Estimates from a network trained on simulations for known or invented materials (not calculations)

BaCd2Sb2 (I41/amd), (100) surface by ML-r²SCAN => ionization energy 4.07 eV
tetragonal lithium strontium germanate (I-42m), (001) facet by ML-r²SCAN => ionization energy 5.05 eV
orthorhombic SrGeAs$_{2}$ (Aem2), (011) facet by ML-r2SCAN+rVV10 => ionization energy 4.39 eV
Pd3AuTe2(110) (I4_132) by ML-r²SCAN => ionization energy 5.02 eV
Cs4MgOF4 (I4/mmm), (105) surface by ML-r²SCAN => ionization energy 2.09 eV
orthorhombic yttrium orthoferrite (Pnma), (102) facet by ML-r²SCAN => ionization energy 5.36 eV
triclinic Ba$_{4}$Sr$_{3}$Sc$_{3}$Al$_{3}$Te$_{12}$S$_{4}$ (P1), (02-1) facet by ML-r²SCAN => ionization energy 5.03 eV
rhombohedral calcium cyanamide (R-3m), (0001) facet by ML-r2SCAN+rVV10 => ionization energy 4.98 eV
K3Ge5SbO14 (P321), (10-12) surface by ML-r²SCAN => ionization energy 5.61 eV
tetragonal RaHfN$_{2}$ (P4/nmm), (102) facet by ML-r2SCAN+rVV10 => ionization energy 2.77 eV
monoclinic La$_{2}$NiSnS$_{6}$ (P2$_{1}$/c), (102) facet by ML-r2SCAN+rVV10 => ionization energy 5.74 eV
monoclinic Mg$_{3}$Se$_{2}$S (Cc), (10-1) facet by ML-r²SCAN => ionization energy 6.50 eV
monoclinic InGa$_{2}$Se$_{3}$S (Cc), (11-1) facet by ML-r²SCAN => ionization energy 5.92 eV
trigonal CuScTi$_{2}$N$_{4}$ (P-3m1), (01-12) facet by ML-r²SCAN => ionization energy 4.28 eV
tetragonal Li$_{2}$CuSbSe$_{4}$ (I-42m), (102) facet by ML-r2SCAN+rVV10 => ionization energy 5.31 eV
Rb2BaI4 (I-42d), (112) surface by ML-r2SCAN+D4 => ionization energy 5.79 eV